Values estimated by a neural network (not first-principles results)

We ran ML-r2SCAN meta-GGA on RuTeAs (P-4m2) and found that its electron polaron binding energy is 12 meV.
When AgSb2O3F (P2_1/c) is calculated with ML-r2SCAN+rVV10 and r2SCAN, the electron polaron binding energy is 145 meV.
We ran ML-r2SCAN+rVV10 and r2SCAN on BaAl2S4 (Cccm) and found that its electron polaron binding energy is 68 meV.
We ran ML-r2SCAN meta-GGA on AcNbO4 (C2/m) and found that its electron polaron binding energy is 223 meV.
When Li2Ti3O6 (C2) is calculated with ML-r2SCAN+rVV10 and r2SCAN, the electron polaron binding energy is 190 meV.
When LiHF2 (R-3m) is calculated with ML-r2SCAN meta-GGA, the electron polaron binding energy is 344 meV.
When YSc3S6 (P2_1/m) is calculated with ML-r2SCAN meta-GGA, the electron polaron binding energy is 61 meV.
We ran ML-r2SCAN meta-GGA on ZnH2 (P21) and found that its electron polaron binding energy is 109 meV.
We ran ML-r2SCAN+rVV10 and r2SCAN on Cd3Te2S (Cc) and found that its electron polaron binding energy is 8 meV.
When ordered Ba0.5Ca0.5ZnF4 (I-4) is calculated with ML-r2SCAN meta-GGA, the electron polaron binding energy is 213 meV.
When Rb3IO5 (Cmcm) is calculated with ML-r2SCAN meta-GGA, the electron polaron binding energy is 143 meV.
We ran ML-r2SCAN meta-GGA on RbKCaH4 (I4mm) and found that its electron polaron binding energy is 228 meV.